Machine-learning estimates, not calculations

film of YIr2 (110) on SrNb2O6 (010) by estimated r2SCAN+rVV10 (remark: this method failed a lab check: work of separation) → work of separation per unit area 1.67 J/m^2
film of RbO (013) on LiH (100) by estimated r2SCAN+rVV10 → work of separation per unit area 0.17 J/m^2
Si3N4 (10−10) (β-silicon nitride type) covered by Y (0001) by estimated r2SCAN+rVV10 (remark: this method failed its lab check) → interface separation energy 3.01 J/m^2
film of α-W (111) on MgAl2Se4 (0001) by estimated r2SCAN+rVV10 (remark: this method failed a lab check: work of separation) → work of separation per unit area 0.9 J/m^2
Imm2 Cu2SnTe3(121) on P63/mmc Be(10-10) by estimated r2SCAN+rVV10 → work of separation per unit area 1.04 J/m^2
film of RbLaSe2 (10-14) on CdF2 (110) by estimated r2SCAN+rVV10 → work of separation per unit area 0.84 J/m^2
Pm-3m FeNi3(100) on Pnma Sr3SiO(100) by estimated r2SCAN+rVV10 (remark: this method failed a lab check: work of separation) → work of separation per unit area 1.32 J/m^2
orthorhombic perovskite-type YAlO3 (010) covered by Re (0001) by estimated r2SCAN+rVV10 (remark: this method failed a lab check: a work of adhesion's change between two substrates) → interface separation energy 2.03 J/m^2